Estimated by a model fitted to DFT

Q: What does ML-estimated r²SCAN give for Pdᵢ migration in monoclinic zirconia (charge state +3)?
A: The migration barrier is 3.28 eV.

Task: estimate the surrogate HSE06 result for S migration by the vacancy mechanism in SiC (space group F-43m) (3C, on C's site, paired with a vacancy of C, charge +1).
Answer: migration barrier 4.4 eV

Task: estimate the ML-r²SCAN result for Asᵢ migration in rhombohedral lithium tantalate (charge state +5).
Answer: migration barrier 3.09 eV

Task: estimate the ML-predicted r²SCAN result for vacancy-mediated Fe diffusion on the Ni sublattice in orthorhombic nickel monosilicide.
Answer: migration barrier 2.6 eV

Q: What does estimated r²SCAN give for Arᵢ migration in ordered ferroelectric HZO (charge state 0)?
A: The migration barrier is 1.57 eV.

Q: What does ML-estimated r²SCAN give for Coᵢ migration in zinc-blende gallium antimonide (charge state +1)?
A: The migration barrier is 0.4 eV.

Task: estimate the surrogate HSE06 result for Ga migration by the interstitial mechanism in ZnS (space group F-43m) (zinc-blende, charge +3).
Answer: migration barrier 1.36 eV

Task: estimate the ML-predicted r²SCAN result for vacancy-mediated Be diffusion on the Co sublattice in fluorite-type cobalt disilicide.
Answer: migration barrier 2.77 eV